# ML estimates (not first-principles results)

ML-DFT-r2SCAN gives Rb9Ru3Si12Se32F2 (P-1, no. 2) a hole mass of 9.6 m_e.
ML-DFT-HSE06 predicts that Sc2SnTe4 (1 0 0) (Pnma, no. 62) (from the bulk band edges) has an ionization energy of 4.86 eV.